Properties predicted by machine learning for known or invented materials:

Crystal & Symmetry & Functional & Smallest principal value of unscreened ħω_p [eV] \\
\hline
tetragonal AcPdAs & #109 & ML-r2SCAN+rVV10 & 1.41 \\
monoclinic Rh2Ga5 & #15 & ML-DFT (r2SCAN) & 2.40 \\
hexagonal Y6IrSn2 & #189 & ML-DFT (r2SCAN) & 1.52 \\
tetragonal Sc3Ni2Ga & #123 & ML-DFT (r2SCAN) & 4.42 \\
tetragonal NiRu4Ga5 & #123 & ML-DFT (r2SCAN) & 4.36 \\
monoclinic Y3Ru7As4 & #12 & ML-DFT (r2SCAN) & 1.86 \\
hexagonal zirconium boride & #191 & ML-DFT (r2SCAN) & 4.47 \\
tetragonal Sr4Pd2N & #139 & ML-DFT (r2SCAN) & 2.18 \\
orthorhombic Hf6Ti6Sn2GeB5 & #55 & ML-DFT (r2SCAN) & 1.62 \\
orthorhombic YMgGa2 & #62 & ML-DFT (r2SCAN) & 2.76 \\
tetragonal Sr2Pd4AuGa3 & #115 & ML-DFT (r2SCAN) & 3.77 \\
UNi4In & F-43m & ML-DFT (r2SCAN) & 1.80 \\